Estimates, from a fitted model

Columns: ML-estimated band gap [electron-volts]; ML-estimated volume per atom [Å³/atom]; ML-estimated total thermal conductivity [W/(m K)]; ML-estimated Debye temperature [K]; ML-estimated enthalpy of formation ΔH_f [eV per atom]
Tl0.2K1.8HgSnTe4 | 1.03, 34.0, 0.400, 130, -0.60
tetragonal KFeAs [P4/nmm, tetragonal] | 0.50, 23.4, 5.1, 240, -0.40
Tl2In2SeO3 | 1.94, 20.4, 1.31, 180, -1.16
Ga0.9Pr0.1AlS3 | 3.28, 21.7, 1.52, 330, -1.25
Al4Sb3As | 1.58, 27.2, 17.8, 310, -0.33
orthorhombic H0.92F0.08 [Cmce, orthorhombic] | 12.13, 11.37, 3.35, 180, -0.09
NaLaTiO4 | 4.05, 13.17, 1.95, 480, -3.26
Li2PdBr4 | 1.86, 25.6, 1.22, 170, -1.26
Zn2V2(BiO5)3 | 2.14, 12.80, 2.59, 340, -1.51
Sn2SbS1.87Se0.13I3 | 1.60, 33.0, 0.53, 150, -0.40
Ba(GaTe2)2 | 1.41, 34.6, 1.08, 170, -0.92
BaZnS0.92N0.08O | 3.53, 19.50, 1.67, 290, -2.06
GeBi3InTe7 | 0.33, 31.7, 0.55, 150, -0.25
Ni5W4I2O12 | 1.62, 13.99, 5.5, 290, -1.52
CsSn0.3Ge0.7Br3 | 2.23, 36.6, 0.406, 140, -1.31
orthorhombic SrLi2SiSe4 [I222, orthorhombic] | 3.27, 23.5, 1.41, 250, -1.39